Machine-learning estimates, not calculations

estimated r2SCAN+rVV10 predicts that TaRu(101) [P4/mmm] deposited on ZrSe3(001) [P2_1/m] (remark: this method failed a lab check: work of separation) has a work of separation W_sep of 2.53 J m⁻².
estimated r2SCAN+rVV10 predicts that Ag(100) [Fm-3m] deposited on AlB2(10-11) [P6/mmm] has a work of separation W_sep of 1.89 J m⁻².
estimated r2SCAN+rVV10 predicts that MoC(10-10) [P-6m2] deposited on W2C(101) [Pbcn] has a work of separation W_sep of 5.25 J m⁻².
estimated r2SCAN+rVV10 gives Fm-3m InTe(110) on P21/m ZrSe3(001) (remark: this method failed a lab check: work of separation) a work of separation W_sep of 0.34 J m⁻².
estimated r2SCAN+rVV10 predicts that P63/mmc Na3P(0001) on P213 FeSi(100) has a work of separation W_sep of 1.15 J m⁻².
estimated r2SCAN+rVV10 predicts that CoSi2(111) [Fm-3m] deposited on Zr2Se(010) [Pnnm] has a work of separation W_sep of 3.39 J m⁻².
estimated r2SCAN+rVV10 gives Nb5Se4(110) [I4/m] deposited on TiSi(001) [Pnma] a work of separation W_sep of 1.51 J m⁻².
estimated r2SCAN+rVV10 predicts that TiN(100) [Fm-3m] deposited on MoB2(10-11) [R-3m] has a work of separation W_sep of 2.8 J m⁻².